Machine-learning estimates, not calculations

Formula & Theory & Remark & Work of separation [J/m²] \\
\hline
cubic Mo$_{3}$Ga(111) deposited on orthorhombic Ca$_{3}$GeO(110) & ML-estimated r2SCAN+rVV10 & this method failed a lab check: work of separation & 2.12 \\
orthorhombic Ag$_{3}$PS$_{4}$(010) deposited on hexagonal SrAgP(0001) & ML-estimated r2SCAN+rVV10 & - & 0.9 \\
inverse perovskite Ti$_{3}$AlN(110) deposited on orthorhombic V$_{3}$B$_{4}$(001) & ML-estimated r2SCAN+rVV10 & - & 5.45 \\
B2 NdZn(111) deposited on tetragonal Y$_{2}$BiO$_{2}$(101) & ML-estimated r2SCAN+rVV10 & - & 1.66 \\
P63/mcm Hf5Si3(0001) on R-3m PtTe(0001) & ML-estimated r2SCAN+rVV10 & - & 2.2 \\
CsCl-type ErMg(110) deposited on cubic pyrochlore Ca$_{2}$Nb$_{2}$O$_{7}$(110) & ML-estimated r2SCAN+rVV10 & this method failed a lab check: work of separation & 2.09 \\
Ia-3 Lu2O3(110) on R-3c LaAlO3(11-20) & ML-estimated r2SCAN+rVV10 & - & 1.84 \\
cubic LiBr(100) deposited on cubic NaCl(100) & ML-estimated r2SCAN+rVV10 & - & 0.47 \\
tetragonal TiAlN$_{2}$(001) [rock salt (100)] deposited on cubic KCl(100) & ML-estimated r2SCAN+rVV10 & this method failed a lab check: work of separation & 0.41 \\
tetragonal Pt$_{2}$Si(112) deposited on cubic SrTl(111) & ML-estimated r2SCAN+rVV10 & - & 2.24 \\
GdFeO3-type SrRuO$_{3}$(010) deposited on hexagonal PdTe(10$\bar{1}$0) & ML-estimated r2SCAN+rVV10 & - & 0.98 \\
MgCu2-type YNi$_{2}$(111) deposited on half-Heusler TaRuSb(110) & ML-estimated r2SCAN+rVV10 & this method failed a lab check: work of separation & 3.2 \\
hexagonal TaSi$_{2}$(10$\bar{1}$0) deposited on CrB-type NiB(111) & ML-estimated r2SCAN+rVV10 & - & 3.49 \\
hexagonal V$_{2}$AlC(0001) deposited on M-LiTa$_{3}$O$_{8}$(010) & ML-estimated r2SCAN+rVV10 & this method failed a lab check: work of separation & 2.58 \\
bcc Cs(110) deposited on cubic CsBr(110) & ML-estimated r2SCAN+rVV10 & this method failed a lab check: work of separation & 0.23 \\
fcc Cu(100) deposited on hexagonal Co(10$\bar{1}$0) & ML-estimated r2SCAN+rVV10 & - & 3.69 \\
P63/mmc Zr2InN(0001) on P-62m Pd2Ge(10-10) & ML-estimated r2SCAN+rVV10 & - & 4.22 \\
A15 Nb$_{3}$Au(110) deposited on γ-Ni(110) & ML-estimated r2SCAN+rVV10 & - & 4.95 \\
P63/mmc Ti2GaC(0001) on I4/mmm KrF2(101) & ML-estimated r2SCAN+rVV10 & this method failed a lab check: work of separation & 9.6 \\
hexagonal Ti(0001) deposited on cubic FeNi$_{3}$(100) & ML-estimated r2SCAN+rVV10 & - & 6.09 \\
cubic ScPt$_{3}$(110) deposited on monoclinic Sr$_{2}$Ru$_{3}$O$_{10}$(10$\bar{1}$) & ML-estimated r2SCAN+rVV10 & - & 3.69 \\
K2NiF4-type Ba$_{2}$ZrS$_{4}$(001) deposited on cubic GaN(100) & ML-estimated r2SCAN+rVV10 & - & 1.05 \\
hexagonal close-packed Lu(0001) deposited on orthorhombic HfSi$_{2}$(001) & ML-estimated r2SCAN+rVV10 & - & 3.21 \\
hexagonal Ho(0001) deposited on orthorhombic MgB$_{7}$(001) & ML-estimated r2SCAN+rVV10 & this method failed a lab check: work of separation & 3.66 \\